Machine-learning estimates, not calculations

Bi(0001) on top of CuInTe2(110) was studied in estimated r2SCAN+rVV10 (remark: this method failed a lab check: work of separation), where its work of separation equals 0.28 J/m². Within estimated r2SCAN+rVV10, Cu(001) in contact with ReO3(110) (remark: this method has passed no lab check, and failed one on pairs that react) is found to have a work of separation of 1.06 J/m².